Ca3Sr2Sn4 in C2/m by ML-DFT-r2SCAN → width of hyperbolic range 0.005 eV